# Values estimated by a neural network for materials that may not exist (not calculations)

When the lanthanum gold antimonide La₅Au₂Sb (I4/mcm, no. 140) is calculated with ML-r2SCAN meta-GGA, the square root of the mean-square Fermi velocity is 2.4 ×10⁵ m/s.